Estimated by a model fitted to DFT

According to ML-HSE06, the 1NN complex of one O atom in an interstitial position with As substituting for B in cubic BAs [F-43m] has an energy lowering upon pairing, As_B(+1) + O_i(0) → As_B–O_i(+1) of 0.15 eV.
According to estimated HSE06, zirconium replacing an aluminum atom beside cadmium replacing an aluminum atom in wurtzite AlN (remark: shallow levels aren't counted) has a ε(+1/0) − E_V of 0.44 eV.
At the estimated HSE06 level, a Sn_Ga substitution next to an extra, interstitial Na atom in wurtzite GaN shows an energy lowering upon pairing, Sn_Ga(+1) + Na_i(+1) + 2 e⁻ → Sn_Ga–Na_i(0) of -0.21 eV.
According to ML-estimated r2SCAN, Pd on interstitial sites with charge +1 in cubic BN has a diffusion barrier of 1.16 eV.
According to estimated HSE06, C on O's site next to interstitial vanadium (V, which isn't a vacancy) in ceria (CeO2) [Fm-3m] has a binding energy (positive if they attract) (between neutral defects) of 2.2 eV.
According to ML-HSE06, Hf on the Ga sublattice paired with Te substituting for O at nearest-neighbour distance in β-Ga2O3 has a binding energy of the pair in charge state +5 of -1.29 eV.
According to ML-predicted HSE06, the Al_In-Cr_i pair in zinc-blende InP [F-43m] has a binding energy for all-neutral constituents of 0.11 eV.
At the ML-HSE06 level, a Mn atom at an interstitial site beside substitutional W on the Hf sublattice in baddeleyite-type HfO2 (remark: shallow levels aren't counted) shows a location of ε(+2/+1) above the valence band edge of 3.02 eV.
According to ML-estimated HSE06, a S atom occupying a Ge site paired with a Li interstitial in germanium (remark: shallow levels aren't counted) has a +1/-1 thermodynamic level below the CBM of 0.02 eV.
According to estimated HSE06, O occupying one F site as a nearest neighbour of the In_Ca substitutional defect in CaF2 [Fm-3m] has a fixed-charge binding energy for In_Ca(+1) + O_F(0) → In_Ca–O_F(+1) of 0.34 eV.
According to ML-hybrid DFT (HSE06), vanadium substituting for silicon adjacent to a vacancy on the carbon sublattice in 3C-SiC [#216] (remark: shallow levels aren't counted) has a transition level above valence band (+1/0) of 1.55 eV.
At the surrogate HSE06 level, Ti at a site normally held by Ge with Cu at an interstitial site as its nearest neighbour in α-quartz GeO2 (remark: shallow levels aren't counted) shows an energy of the +1/-1 transition below the conduction band bottom of 0.98 eV.
According to estimated HSE06, Fe at an interstitial site directly beside the Ta_Zr substitutional defect in monoclinic ZrO2 has a reaction energy gain for Ta_Zr(+1) + Fe_i(0) → Ta_Zr–Fe_i(+1) of 0.17 eV.
According to surrogate HSE06, the first-neighbour pair formed by Mo occupying one La site and interstitial Co in hexagonal La2O3 (remark: shallow levels aren't counted) has a ε(-3/-4) referenced to the valence band edge of 5.12 eV.
At the estimated HSE06 level, Te on the Si sublattice adjacent to La on the Si sublattice in diamond cubic Si [Fd-3m] (remark: shallow levels aren't counted) shows a (+2/+1) level measured from the valence band maximum of 0.13 eV.
According to estimated HSE06, a complex of Be replacing a Ge atom and a V_Si vacancy in zinc-blende SiGe (an ordered alloy) has a binding energy of the neutral pair of 1.49 eV.
At the estimated r2SCAN level, the Br interstitial in charge state -1 in SnO (tetragonal) shows a migration enthalpy of 0.22 eV.
At the ML-predicted HSE06 level, a vacancy of Al next to interstitial Co in alpha-Al2O3 [R-3c] shows a charge-neutral pair binding energy of 11 eV.
According to surrogate r2SCAN, diffusing Mo interstitials, q = +2 in AlAs [F-43m] (zinc-blende) has a rate-limiting migration barrier of 1.36 eV.
According to ML-estimated HSE06, the nearest-neighbour pair of interstitial Zn and the Y_Zn substitutional defect in B4 ZnO has an energy released by the reaction Y_Zn(+1) + Zn_i(+2) + 2 e⁻ → Y_Zn–Zn_i(+1) of -0.24 eV.
At the ML-predicted HSE06 level, a complex of hafnium replacing a copper atom and yttrium on the copper site in cuprite Cu2O (remark: shallow levels aren't counted) shows a +3/+2 thermodynamic level (from VBM) of 0.58 eV.
According to ML-HSE06, Ga substituting for O paired with Sr replacing a Mg atom in rock-salt MgO (remark: shallow levels aren't counted) has a ε(+5/+3) above the valence band maximum of 1.27 eV.
At the ML-predicted HSE06 level, Nb atom at an interstitial site in the +3 charge state in WS2 (bulk 2H) shows an energy barrier for diffusion (excluding formation) of 1.47 eV.
At the ML-estimated HSE06 level, Cu on Y's site next to interstitial Mn in cubic Y2O3 [Ia-3] (remark: shallow levels aren't counted) shows a charge transition level (-1/-2) below the conduction band minimum of 1.13 eV.